1. trigonal PdRb2C2(11-20) slab [P-3m1], from the bulk band edges: ML-HSE VBM depth below vacuum 3.51 eV
2. orthorhombic MgSrO2 [Cmcm], O_i defect: ML-HSE (remark: further charges may be stable) transition level ε(-1/0) measured from the VBM 2.78 eV
3. BiCu2VO6 [P-1]: ML-r²SCAN+U effective mass of electrons 7.8 mₑ
4. Mo (111)/monolayer TiS3 junction: ML-r²SCAN+rVV10 unrelaxed work of adhesion 5.39 J/m^2
5. WC (10-10) [P-6m2]/PdP2O6 (210) [Pmna] contact: ML-r²SCAN+rVV10 with HSE06 band edges (remark: this method failed a lab check) n-type SBH 2.49 eV
6. tetragonal PbGeS2 [I-42d]: ML-HSE high-frequency dielectric constant 9.7
7. film of Co (110) [Fm-3m] on HfGeO4 (103) [I4_1/a]: ML-r²SCAN+rVV10 (remark: this method failed a lab check) work of separation 2.37 J/m^2
8. non-crystalline germanium-silicon-selenium-sulfur (16 at.% Ge, 5 at.% Si, 67 at.% Se and 12 at.% S): an ML model of a learned potential density (d) 3.58 g/cc
9. orthorhombic PtSnZn2N4 [Pnnm]: ML-r²SCAN r2SCAN electronic dielectric constant 9.0
10. MgSe/Al0.3125Ga0.6875As0.1875P0.8125 heterostructure, pseudomorphic on Al0.0625Ga0.9375As(001): ML-HSE06 + spin-orbit coupling (remark: this method failed a lab check) valence band offset (MgSe relative to Al0.3125Ga0.6875As0.1875P0.8125) -1.40 eV
11. tetragonal BiCs4Te2 [I4_1/amd]: ML-r²SCAN+rVV10 predicted energy gap 0.11 eV
12. filled beta-manganese Co2Mo3N(110) slab: an ML model of the study of adsorption in HSE06+D4 (starting from r²SCAN's structures) adsorption energy of hydrogen from HSE06 with the D4 dispersion correction -1.07 eV
13. non-crystalline Hf15.2Zr8.1Al6.8Nb3.7O66.2: ML-r²SCAN+rVV10 (remark: a learned potential made the glass) mass per unit volume 6.94 g/cc
14. monoclinic Ir2Cr5(111) slab [C2/m]: ML-r²SCAN WF 4.12 eV
15. non-crystalline gallium-antimony-tellurium (7 at.% Ga, 43 at.% Sb and 50 at.% Te): ML-r²SCAN+rVV10 (remark: a learned potential made the glass) energy of formation from the elements -0.01 eV atom⁻¹
16. trigonal Hf6NaN7(01-11) slab [P-3m1]: ML-r²SCAN+rVV10 γ_surf 1.84 J/m^2
17. monoclinic TaMgLaSrO6 [Pc], Zr_La defect, growth conditions giving the lowest defect formation energy: ML-r²SCAN with HSE06 band edges (remark: further charges may be stable) ΔH_f (E_F = E_VBM + E_g/2) 0.19 eV
18. Ag (111)/monolayer WSSe (Se side down) junction: ML-r²SCAN+rVV10 unrelaxed work of adhesion 0.61 J/m^2
19. cubic MoAl6Cd4O16 [I-43m], F_O defect, growth conditions giving the lowest defect formation energy: ML-r²SCAN with HSE06 band edges (remark: further charges may be stable) ΔH_f (E_F = E_VBM + E_g/2) -0.17 eV
20. non-crystalline antimony-tellurium-selenium (29 at.% Sb, 48 at.% Te and 23 at.% Se): ML-r²SCAN+rVV10 (remark: a learned potential made the glass) tensile modulus 20.4 GPa
21. orthorhombic AlCr2VB4 [Pmmm]: ML-r²SCAN formation energy -0.53 eV atom⁻¹
22. monoclinic Sc8Hf6GeO26 [P2_1]: ML-r²SCAN effective mass of electrons 6.3 mₑ
23. amorphous Al76La15Si9 oxide: ML-r²SCAN (remark: a learned potential made the glass) form. energy -3.22 eV atom⁻¹
24. Er5Ga3 on Ge(111): ML-r²SCAN with HSE06 band edges (remark: this method failed a lab check; 4f levels left out) n-type SBH 0.37 eV
25. amorphous NbTiN3 on InSb: ML-r²SCAN with hybrid band edges (remark: a learned potential made the glass; this method failed a lab check) electron tunneling barrier 1.26 eV
26. fcc Rh, dilute limit of P doping: ML-r²SCAN heat of solution ΔH_sol from the pure element -0.63 eV
27. GaN/InGaN (37.5% In) heterostructure, pseudomorphic on Al0.625Ga0.375N(0001): ML-HSE06 + spin-orbit coupling (remark: this method failed a lab check) valence band offset (GaN relative to In0.375Ga0.625N) -0.45 eV
28. MoNi4/diamond (001): ML-r²SCAN energy per unit interface area 3.50 J/m^2
29. orthorhombic FeCr2O4 [Ama2]: ML-r²SCAN low-frequency dielectric constant 13.9
30. hexagonal Nb3CdS6 [P6_322]: ML-HSE predicted energy gap 0.00 eV
31. film of TlBiTe2 (01-12) [R-3m] on ZnCN2 (110) [I-42d]: ML-r²SCAN+rVV10 (remark: this method failed a lab check) work of separation 0.38 J/m^2
32. film of SrTl (100) [Pm-3m] on AlP (100) [F-43m]: ML-r²SCAN+rVV10 (remark: this method failed a lab check) work of separation 1.90 J/m^2